# ML estimates for real and hypothetical materials (not first-principles results)

Q: What does ML-HSE06 + SOC give for a Ge/Al$_{0.5625}$Ga$_{0.4375}$As$_{0.6875}$P$_{0.125}$Sb$_{0.1875}$ heterostructure, strained to Si$_{0.625}$Ge$_{0.375}$ (001) (remark: this method failed a lab check)?
A: The conduction band step from Ge to Al$_{0.5625}$Ga$_{0.4375}$As$_{0.6875}$P$_{0.125}$Sb$_{0.1875}$ is -0.05 eV.

Task: estimate the ML-HSE06 + SOC result for an AlP$_{0.0625}$As$_{0.9375}$/In$_{0.375}$Al$_{0.0625}$Ga$_{0.5625}$P heterostructure, strained to GaAs$_{0.0625}$P$_{0.9375}$ (001) (remark: this method failed a lab check).
Answer: conduction band step from AlAs$_{0.9375}$P$_{0.0625}$ to In$_{0.375}$Al$_{0.0625}$Ga$_{0.5625}$P 0.36 eV

Task: estimate the ML-HSE06 + SOC result for an Al$_{0.0625}$Ga$_{0.9375}$As$_{0.5625}$Sb$_{0.4375}$/In$_{0.0625}$Al$_{0.9375}$As$_{0.75}$P$_{0.25}$ heterostructure, strained to AlSb (110) (remark: this method failed a lab check).
Answer: conduction band step from Al$_{0.0625}$Ga$_{0.9375}$As$_{0.5625}$Sb$_{0.4375}$ to In$_{0.0625}$Al$_{0.9375}$As$_{0.75}$P$_{0.25}$ 0.33 eV

Task: estimate the ML-HSE06 + SOC result for ZnS/MgS0.8125Se0.1875 on ZnSe(001) (remark: this method failed a lab check).
Answer: conduction band step from ZnS to MgS$_{0.8125}$Se$_{0.1875}$ 0.40 eV

Task: estimate the ML-HSE06 + SOC result for In0.125Ga0.875As/Zn0.3125Cd0.6875S on GaAs0.1875P0.8125(001) (remark: this method failed a lab check).
Answer: conduction band step from In$_{0.125}$Ga$_{0.875}$As to Zn$_{0.3125}$Cd$_{0.6875}$S -0.39 eV

Q: What does ML-HSE06 + SOC give for MgSe/Sn on InP(001) (remark: this method failed a lab check)?
A: The conduction band step from MgSe to Sn is -0.44 eV.

Q: What does ML-HSE06 + SOC give for a Cd$_{0.6875}$Zn$_{0.3125}$Se/Ga$_{0.5}$In$_{0.5}$P heterostructure, strained to InP (001) (remark: this method failed a lab check)?
A: The conduction band step from Zn$_{0.3125}$Cd$_{0.6875}$Se to In$_{0.5}$Ga$_{0.5}$P is 0.37 eV.

Task: estimate the ML-HSE06 + SOC result for an In$_{0.3125}$Ga$_{0.6875}$As$_{0.5}$P$_{0.5}$/Al$_{0.0625}$Ga$_{0.9375}$As$_{0.875}$Sb$_{0.125}$ heterostructure, strained to Ge (110) (remark: this method failed a lab check).
Answer: conduction band step from In$_{0.3125}$Ga$_{0.6875}$As$_{0.5}$P$_{0.5}$ to Al$_{0.0625}$Ga$_{0.9375}$As$_{0.875}$Sb$_{0.125}$ 0.03 eV

Task: estimate the ML-HSE06 + SOC result for a Ga$_{0.875}$In$_{0.125}$As/In$_{0.5}$Ga$_{0.5}$As$_{0.5}$P$_{0.5}$ heterostructure, strained to In$_{0.25}$Ga$_{0.75}$As (001) (remark: this method failed a lab check).
Answer: conduction band step from In$_{0.125}$Ga$_{0.875}$As to In$_{0.5}$Ga$_{0.5}$As$_{0.5}$P$_{0.5}$ 0.10 eV

Task: estimate the ML-HSE06 + SOC result for a Ge$_{0.625}$Si$_{0.375}$/AlP heterostructure, strained to InP (001) (remark: this method failed a lab check).
Answer: conduction band step from Si$_{0.375}$Ge$_{0.625}$ to AlP 0.01 eV

Q: What does ML-HSE06 + SOC give for AlAs0.25Sb0.75/Cd0.125Mg0.875S0.9375Se0.0625 on GaAs(001) (remark: this method failed a lab check)?
A: The conduction band step from AlAs$_{0.25}$Sb$_{0.75}$ to Cd$_{0.125}$Mg$_{0.875}$S$_{0.9375}$Se$_{0.0625}$ is 0.16 eV.

Task: estimate the ML-HSE06 + SOC result for a Ga$_{0.1875}$Al$_{0.8125}$N/Al$_{0.9375}$In$_{0.0625}$N heterostructure, strained to GaN (0001) (remark: this method failed a lab check).
Answer: conduction band step from Al$_{0.8125}$Ga$_{0.1875}$N to In$_{0.0625}$Al$_{0.9375}$N -0.05 eV

Q: What does ML-HSE06 + SOC give for a Ge/Ge$_{0.71875}$Si$_{0.28125}$ heterostructure, strained to Si$_{0.78125}$Ge$_{0.21875}$ (001) (remark: this method failed a lab check)?
A: The conduction band step from Ge to Si$_{0.28125}$Ge$_{0.71875}$ is -0.13 eV.

Task: estimate the ML-HSE06 + SOC result for an Al$_{0.625}$In$_{0.375}$N/Ga$_{0.5}$Al$_{0.5}$N heterostructure, strained to In$_{0.375}$Ga$_{0.625}$N (0001) (remark: this method failed a lab check).
Answer: conduction band step from In$_{0.375}$Al$_{0.625}$N to Al$_{0.5}$Ga$_{0.5}$N 0.69 eV

Task: estimate the ML-HSE06 + SOC result for a Sn$_{0.125}$Ge$_{0.875}$/GaSb$_{0.3125}$P$_{0.6875}$ heterostructure, strained to Si$_{0.96}$Ge$_{0.04}$ (001) (remark: this method failed a lab check).
Answer: conduction band step from Ge$_{0.875}$Sn$_{0.125}$ to GaP$_{0.6875}$Sb$_{0.3125}$ 0.21 eV

Q: What does ML-HSE06 + SOC give for a Ga$_{0.5}$In$_{0.5}$P/Al$_{0.8125}$Ga$_{0.1875}$As$_{0.4375}$P$_{0.5625}$ heterostructure, strained to GaAs (001) (remark: this method failed a lab check)?
A: The conduction band step from In$_{0.5}$Ga$_{0.5}$P to Al$_{0.8125}$Ga$_{0.1875}$As$_{0.4375}$P$_{0.5625}$ is -0.21 eV.

Task: estimate the ML-HSE06 + SOC result for AlAs0.9375P0.0625/Al0.0625Ga0.9375As on GaP(001) (remark: this method failed a lab check).
Answer: conduction band step from AlAs$_{0.9375}$P$_{0.0625}$ to Al$_{0.0625}$Ga$_{0.9375}$As 0.44 eV

Task: estimate the ML-HSE06 + SOC result for a GaP$_{0.25}$As$_{0.75}$/Al$_{0.25}$In$_{0.75}$As heterostructure, strained to InP (001) (remark: this method failed a lab check).
Answer: conduction band step from GaAs$_{0.75}$P$_{0.25}$ to In$_{0.75}$Al$_{0.25}$As -0.15 eV

Task: estimate the ML-HSE06 + SOC result for an AlP$_{0.5}$As$_{0.5}$/In$_{0.4375}$Ga$_{0.5625}$As$_{0.1875}$P$_{0.8125}$ heterostructure, strained to ZnSe (001) (remark: this method failed a lab check).
Answer: conduction band step from AlAs$_{0.5}$P$_{0.5}$ to In$_{0.4375}$Ga$_{0.5625}$As$_{0.1875}$P$_{0.8125}$ 0.20 eV

Task: estimate the ML-HSE06 + SOC result for an In$_{0.3125}$Al$_{0.375}$Ga$_{0.3125}$Sb/Ge heterostructure, strained to Ge (001) (remark: this method failed a lab check).
Answer: conduction band step from In$_{0.3125}$Al$_{0.375}$Ga$_{0.3125}$Sb to Ge 0.00 eV

Task: estimate the ML-HSE06 + SOC result for an In$_{0.4375}$Al$_{0.5625}$As$_{0.375}$Sb$_{0.625}$/Mg$_{0.875}$Cd$_{0.125}$Te heterostructure, strained to In$_{0.5}$Ga$_{0.5}$Sb (001) (remark: this method failed a lab check).
Answer: conduction band step from In$_{0.4375}$Al$_{0.5625}$As$_{0.375}$Sb$_{0.625}$ to Cd$_{0.125}$Mg$_{0.875}$Te 0.81 eV

Q: What does ML-HSE06 + SOC give for a Cd$_{0.625}$Zn$_{0.375}$S/Ge$_{0.125}$Si$_{0.875}$ heterostructure, strained to In$_{0.125}$Al$_{0.875}$As (001) (remark: this method failed a lab check)?
A: The conduction band step from Zn$_{0.375}$Cd$_{0.625}$S to Si$_{0.875}$Ge$_{0.125}$ is -0.15 eV.

Q: What does ML-HSE06 + SOC give for In0.0625Ga0.9375As/GaAs0.5625Sb0.4375 on InAs(001) (remark: this method failed a lab check)?
A: The conduction band step from In$_{0.0625}$Ga$_{0.9375}$As to GaAs$_{0.5625}$Sb$_{0.4375}$ is 0.27 eV.

Task: estimate the ML-HSE06 + SOC result for an InAs/In$_{0.0625}$Al$_{0.75}$Ga$_{0.1875}$Sb heterostructure, strained to In$_{0.125}$Al$_{0.875}$Sb (001) (remark: this method failed a lab check).
Answer: conduction band step from InAs to In$_{0.0625}$Al$_{0.75}$Ga$_{0.1875}$Sb 1.47 eV

Task: estimate the ML-HSE06 + SOC result for a Zn$_{0.375}$Hg$_{0.625}$Te/CdTe heterostructure, strained to ZnTe (001) (remark: this method failed a lab check).
Answer: conduction band step from Hg$_{0.625}$Zn$_{0.375}$Te to CdTe 0.57 eV

Q: What does ML-HSE06 + SOC give for an Al$_{0.4375}$Ga$_{0.5625}$P$_{0.6875}$Sb$_{0.3125}$/Al$_{0.8125}$Ga$_{0.1875}$As$_{0.625}$Sb$_{0.375}$ heterostructure, strained to InAs$_{0.75}$Sb$_{0.25}$ (001) (remark: this method failed a lab check)?
A: The conduction band step from Al$_{0.4375}$Ga$_{0.5625}$P$_{0.6875}$Sb$_{0.3125}$ to Al$_{0.8125}$Ga$_{0.1875}$As$_{0.625}$Sb$_{0.375}$ is 0.38 eV.

Task: estimate the ML-HSE06 + SOC result for an AlSb$_{0.625}$As$_{0.375}$/In$_{0.1875}$Al$_{0.75}$Ga$_{0.0625}$As$_{0.8125}$Sb$_{0.1875}$ heterostructure, strained to In$_{0.625}$Al$_{0.375}$As (001) (remark: this method failed a lab check).
Answer: conduction band step from AlAs$_{0.375}$Sb$_{0.625}$ to In$_{0.1875}$Al$_{0.75}$Ga$_{0.0625}$As$_{0.8125}$Sb$_{0.1875}$ -0.11 eV

Task: estimate the ML-HSE06 + SOC result for an InP$_{0.5625}$As$_{0.4375}$/GaAs heterostructure, strained to InP (001) (remark: this method failed a lab check).
Answer: conduction band step from InAs$_{0.4375}$P$_{0.5625}$ to GaAs 0.11 eV

Task: estimate the ML-HSE06 + SOC result for In0.125Ga0.875As0.625Sb0.375/InP on In0.25Al0.75As(110) (remark: this method failed a lab check).
Answer: conduction band step from In$_{0.125}$Ga$_{0.875}$As$_{0.625}$Sb$_{0.375}$ to InP -0.06 eV

Q: What does ML-HSE06 + SOC give for an AlSb/Al$_{0.375}$Ga$_{0.625}$As$_{0.375}$Sb$_{0.625}$ heterostructure, strained to AlSb (001) (remark: this method failed a lab check)?
A: The conduction band step from AlSb to Al$_{0.375}$Ga$_{0.625}$As$_{0.375}$Sb$_{0.625}$ is -0.59 eV.

Q: What does ML-HSE06 + SOC give for a Ga$_{0.0625}$In$_{0.9375}$As/Zn$_{0.6875}$Hg$_{0.3125}$Se heterostructure, strained to InP (001) (remark: this method failed a lab check)?
A: The conduction band step from In$_{0.9375}$Ga$_{0.0625}$As to Hg$_{0.3125}$Zn$_{0.6875}$Se is 0.21 eV.

Task: estimate the ML-HSE06 + SOC result for an AlP$_{0.25}$As$_{0.75}$/In$_{0.3125}$Al$_{0.3125}$Ga$_{0.375}$P heterostructure, strained to GaAs (001) (remark: this method failed a lab check).
Answer: conduction band step from AlAs$_{0.75}$P$_{0.25}$ to In$_{0.3125}$Al$_{0.3125}$Ga$_{0.375}$P 0.15 eV